Estimates from a network trained on simulations for real and hypothetical materials (not calculations).

rhombohedral Sr$_5$P$_3$ [R$\bar{3}$m] by ML-r²SCAN+rVV10 => cohesive energy 3.71 eV/atom
hexagonal LaCo$_8$Al$_7$ [P$\bar{6}$] by ML-DFT-r2SCAN => cohesive energy 4.51 eV/atom
tetragonal Fe$_4$RuPt$_9$Au$_6$ [P4mm] by ML-DFT-r2SCAN => cohesive energy 4.99 eV/atom
triclinic SrTi$_7$Ta$_8$N$_{16}$ [P$\bar{1}$] by ML-DFT-r2SCAN => cohesive energy 6.96 eV/atom
monoclinic C$_{12}$H$_{11}$N$_2$O$_8$V [P2$_1$/m] by ML-r²SCAN+rVV10 => cohesive energy 5.20 eV/atom
trigonal Sc$_{13}$ZnIn$_3$Ag$_7$ [P$\bar{3}$1m] by ML-DFT-r2SCAN => cohesive energy 3.69 eV/atom
tetragonal Y$_2$Sc$_2$Sn$_2$C [I4/mmm] by ML-DFT-r2SCAN => cohesive energy 5.30 eV/atom
hexagonal CsHf$_4$N$_5$ [P6$_3$/mmc] by ML-r²SCAN+rVV10 => cohesive energy 6.93 eV/atom
tetragonal BaSrLuSi$_2$O$_2$N$_2$F$_5$ [I$\bar{4}$] by ML-DFT-r2SCAN => cohesive energy 5.93 eV/atom
orthorhombic GdY$_3$O$_6$ [P2$_1$2$_1$2$_1$] by ML-DFT-r2SCAN => cohesive energy 7.17 eV/atom
rhombohedral Nb$_3$Ga$_{10}$Cu$_6$Si$_{20}$ [R3m] by ML-DFT-r2SCAN => cohesive energy 4.26 eV/atom
Ag5Pt2Zn4 [C2/m] by ML-DFT-r2SCAN => cohesive energy 3.01 eV/atom